Neural-network predictions (not calculations).

With ML-r2SCAN, we obtain for Rh$_{2}$Pd$_{6}$IrCo$_{12}$Li$_{3}$ (P-3m1) a plasma frequency of 4.66 eV.

Calculations on Rh(001) in contact with Hf-terminated HfB$_{2}$(0001) (aluminium diboride type) with ML-r2SCAN+rVV10 (remark: this method failed a lab check) yield a work of separation of 6.29 J/m².

With ML-r2SCAN with HSE06 band edges, we obtain for Pt$_\text{Ga}$ in ordered Ga$_{0.5}$In$_{0.5}$P (I-42d) (remark: further charges may be stable) a transition level above valence band (0/-1) of 0.90 eV.

Calculations on amorphous Al$_{0.69}$Si$_{0.18}$Mg$_{0.13}$O$_{1.525}$ with ML-r2SCAN (remark: a learned potential made the glass) yield an estimated gap with tail states of 4.14 eV.